Estimated by a model fitted to DFT

surrogate r²SCAN+rVV10 predicts that a hexagonal Ta4AlC3(0001)/L10 NbIr(101) junction has a work of interfacial separation of 5 J m-2.